Output of a DFT surrogate for possibly hypothetical materials (not calculations)

Q: What does ML-r²SCAN give for tungsten in aluminum at 800 K?
A: The Gibbs energy of GB segregation is -0.35 eV.

Task: estimate the ML-HSE06+SOC result for the interface of In$_{0.6875}$Ga$_{0.3125}$As$_{0.4375}$P$_{0.5625}$ with Al$_{0.75}$Ga$_{0.25}$As$_{0.5625}$Sb$_{0.4375}$, (001) orientation, at the in-plane lattice constant of InP (remark: this method failed a lab check).
Answer: VBM of In$_{0.6875}$Ga$_{0.3125}$As$_{0.4375}$P$_{0.5625}$ relative to Al$_{0.75}$Ga$_{0.25}$As$_{0.5625}$Sb$_{0.4375}$ -0.23 eV

Task: estimate the ML-r²SCAN result for CaLaYAg6 (space group Pmma).
Answer: compression modulus 61 GPa

Task: estimate the ML-r²SCAN with HSE06 band edges result for lithium substituting for mercury in HgS$_{3}$Zn$_{2}$ (space group Fdd2) (optimal growth conditions for forming the defect) (remark: further charges may be stable).
Answer: energy of defect formation with the Fermi level at the gap centre 0.00 eV